Properties predicted by machine learning for real and hypothetical materials (not calculations):

Na₁₆Li₈Se₃N₆ in I4₁md, tetragonal, V_Se center by ML-DD-RSH-CAM (remark: further charges may be stable) => trap level Et − Ev (+/0) 2.09 eV